Values estimated by a neural network for possibly hypothetical materials.

According to ML-HSE06, Mg₂CN₂F₂ (P3̄m1) has a predicted band gap of 5.43 eV.
According to ML-r2SCAN+rVV10, a film of V₃Si(111) [Pm3̄n] on InSb(111)A [F4̄3m] (remark: this method failed a lab check) has a separation work of 2.68 J/m².
According to ML-r2SCAN, Sn₂Ga₂ZnBe₂TiP₈ (Pmn2₁) has an average LTC at 300 K excluding isotope scattering, from r2SCAN Boltzmann transport calculations of 24.1 W/m·K.
According to ML-r2SCAN+rVV10 with HSE06 band edges, SnO monolayer/Mg(0001) (remark: this method failed a lab check) has a Schottky barrier to the conduction band of 1.48 eV.
According to ML-r2SCAN+D3, a-SbTeSe (atomic ratio Sb:Te:Se = 29:15:56) (remark: a learned potential made the glass) has a formation energy per atom (ΔEf) of -0.09 eV/atom.
At the ML-r2SCAN+rVV10 with HSE06 band edges level, RuAl(100) [Pm3̄m] on top of YSF(0001) [P6₃/mmc] (remark: this method failed a lab check) shows a Schottky barrier to the conduction band of 1.16 eV.
According to ML-r2SCAN on a learned potential's paths, interstitial dysprosium diffusion in HfDy₁₆CaSe₇S₂₀ (Cm) (ion charge: 2, path: the easiest) has a migration energy ΔEm of 2.10 eV.
According to ML-r2SCAN+rVV10, a film of WSi₂(101) [I4/mmm] on ZnTe(110) [F4̄3m] (remark: this method failed a lab check) has a separation work of 1.01 J/m².
According to an ML model of a dielectric-dependent hybrid+SOC, the LaInO₃/BaTiO₃ heterojunction grown on SrTiO₃(001) (remark: this method failed a lab check) has a valence band step from BaTiO₃ to LaInO₃ of -0.04 eV.
According to ML-r2SCAN and r2SCAN+rVV10, Sr₄As₃PS₁₂ (P1̄) has a total (electronic + ionic) dielectric constant of 10.2.
At the ML-r2SCAN level, Fe₂CoAs₃ (Imm2) shows a ΔEf of -0.05 eV/atom.
At the ML-r2SCAN level, Ag₂K₂SiS₄ (Fddd) shows a shear modulus μ of 10.8 GPa.
At the ML-r2SCAN+rVV10 with HSE06 band edges level, a film of AgMg(110) on La₂SiO₅(1̄01) (X1 oxyorthosilicate structure) shows a Schottky barrier to the conduction band of 2.01 eV.
At the ML-r2SCAN level, CuAg₂SbO₄ (P1) shows a bulk modulus B of 84 GPa.
According to ML-HSE06+SOC, the InP/AlAsSb (Sb fraction 0.875) heterojunction grown on GaAs(001) (remark: this method failed a lab check) has a conduction band step from InP to AlAs₀.₁₂₅Sb₀.₈₇₅ of 0.19 eV.
According to ML-r2SCAN+rVV10, a film of TaSe₃(001) [P2₁/m] on Ti₃AlN(110) [Pm3̄m] (remark: this method failed a lab check) has a separation work of 3.28 J/m².
According to ML-r2SCAN+rVV10, NaSbH₁₄C₆O₆ (P2₁/c) has a valence-band hole effective mass of 7.6 m_e.
According to ML-r2SCAN with HSE06 band edges, a ScAs/GaN(0001) stack (remark: this method failed a lab check) has a Schottky barrier to the conduction band of 1.01 eV.
At the ML-r2SCAN+rVV10 with HSE06 band edges level, a Cu₂CdSiTe₄(001) [I4̄2m]/ZnSnAs₂(110) [I4̄2d] heterostructure, fit 4 shows a valence band step from ZnSnAs₂ to Cu₂CdSiTe₄ of 0.19 eV.
According to ML-r2SCAN, Zn₃₃Cu₉Si₂Ni₁₀ (Pm) has a shear modulus μ of 49 GPa.
According to an ML model of a dielectric-dependent hybrid+SOC, AgNbO3/LaScO3 on SrTiO3(001) (remark: this method failed a lab check) has a conduction band step from AgNbO₃ to LaScO₃ of 3.20 eV.
According to ML-r2SCAN, the crystalline Tc₃Al/amorphous ZrO₂ interface (remark: a learned potential made the glass; this method failed a lab check) has a gate electrode EWF of 4.16 eV.
At the ML-r2SCAN+rVV10 level, BL K₂Pt(OH)₆ (remark: this method failed a lab check) shows an interfacial work of separation of 0.557 J/m².
According to ML-r2SCAN, Al₃CdGeN₅ (P222₁) has a high-frequency dielectric constant ε∞ (r2SCAN) of 4.92.
At the ML-r2SCAN+rVV10 level, Bi₂Te₃ monolayer/HfSiS shows a work of separation without relaxation of 0.30 J/m².
At the ML-r2SCAN+rVV10 level, a (001) slab of CuBSe₂ (C222) shows a surface formation energy of 0.52 J/m².
According to ML-r2SCAN, Pt₄BeS₅ (I4̄m2) has an average electron effective mass of 0.72 m_e.
At the ML-r2SCAN+rVV10 level, a-Te–Nb–Ti–O (20.2 at.% Te, 7.7 at.% Nb, 4.2 at.% Ti and 67.9 at.% O) (remark: a learned potential made the glass) shows a modulus of elasticity of 57 GPa.
At the ML-r2SCAN+rVV10 level, a (131) slab of Ru₃Ca₅ (C2/m) shows a work function of 2.91 eV.
According to ML-r2SCAN on a learned potential's paths, V_O migration in Cu₂AgO₄ (P1̄) (path: the easiest) has a migration energy ΔEm of 0.92 eV.
At the ML-r2SCAN level, Al2Ge (P21/m) shows a ΔEf of 0.10 eV/atom.
According to ML-r2SCAN, Pt₅Sn₃YCa₈ (Amm2) has a ΔEf of -0.90 eV/atom.